Predictions of a model fitted to DFT:

## Ag8In in I4/mmm, (411) surface
ML-DFT-r2SCAN results
surface energy γ: 0.95 J m-2

## LiZrS2 in I41/amd, (100) surface
ML-DFT-PBEsol results
surface energy γ: 0.55 J m-2

## Sc2S3 in Fddd, (100) surface
ML-DFT-r2SCAN results
surface energy γ: 0.54 J m-2

## (301)-oriented Pd16SiBi7 surface in I4/mmm, #139
ML-DFT-r2SCAN results
surface energy γ: 0.78 J m-2

## (11-1)-oriented NaAc2NbO6 surface in P21/c, #14
ML-DFT-r2SCAN results
surface energy γ: 0.96 J m-2

## Cd2In6Sn2AsP9 in C2, (031) surface
ML-r2SCAN+rVV10 results
surface energy γ: 0.85 J m-2

## Zn3InPS3 in R3m, (11-20) surface
ML-r2SCAN+rVV10 results
surface energy γ: 0.69 J m-2

## (001)-oriented NdNiGe surface in Pnma, #62
ML-DFT-r2SCAN results
surface energy γ: 1.33 J m-2